Surrogate-model predictions

Crystal; Symmetry; Case; Theory; Complex binding energy, F_O(+1) + Sc_Ga(0) → F_O–Sc_Ga(+1) [eV]
InGaZnO4; P2/m; Sc on the Ga sublattice as a nearest neighbour of the F-on-O substitution, an ordered alloy; estimated HSE06; 0.14